Surrogate-model predictions

| crystal | method | remark | work of separation [J/m²] |
|---|---|---|---|
| rhombohedral Ti8C5(01-12)/cubic LiAlGe(110) | ML-predicted r²SCAN+rVV10 | this method failed a lab check: work of separation | 2.41 |
| hexagonal ThNi2(10-11)/orthorhombic Cs2S(001) | ML-predicted r²SCAN+rVV10 | this method failed a lab check: work of separation | 0.81 |
| cubic YSe(100)/orthorhombic Ba2ZnAs2(110) | ML-predicted r²SCAN+rVV10 | this method failed a lab check: work of separation | 0.48 |
| tetragonal MoSi2(110)/orthorhombic MoP2(111) | ML-predicted r²SCAN+rVV10 | - | 2.93 |
| hexagonal Ta2AlC(0001)/hexagonal Tc(10-11) | ML-predicted r²SCAN+rVV10 | - | 6.2 |
| Im-3m Cs(110) on P4/mmm PdHg(101) | ML-predicted r²SCAN+rVV10 | - | 1 |
| Fm-3m TaN(100) on Im-3m Li(110) | ML-predicted r²SCAN+rVV10 | - | 1.65 |
| cubic ScPt3(100)/tetragonal ZnF2(110) | ML-predicted r²SCAN+rVV10 | this method failed a lab check: work of separation | 1.42 |
| hexagonal Hf(0001)/orthorhombic LaLuO3(100) | ML-predicted r²SCAN+rVV10 | this method failed a lab check: work of separation | 2.28 |
| orthorhombic CuTe(001)/rhombohedral SrCN2(01-12) | ML-predicted r²SCAN+rVV10 | this method failed a lab check: work of separation | 0.29 |
| rhombohedral Pt2Te3(0001)/tetragonal Nb5Se4(100) | ML-predicted r²SCAN+rVV10 | - | 0.24 |
| monoclinic SrNb2O6(010)/cubic KBr(110) | ML-predicted r²SCAN+rVV10 | - | 0.54 |
| cubic RbI(100)/tetragonal CaZnF4(001) | ML-predicted r²SCAN+rVV10 | - | 0.41 |
| Na(110) on W2B(101) (CuAl2 structure) | ML-predicted r²SCAN+rVV10 | this method has passed no lab check, and failed one on pairs that react | 1.54 |
| hexagonal Sm(0001)/rhombohedral Al2O3(0001) | ML-predicted r²SCAN+rVV10 | this method failed a lab check: work of separation | 1.86 |
| Fm-3m SnF3(100) on I4/mmm PbF4(001) | ML-predicted r²SCAN+rVV10 | - | 0.63 |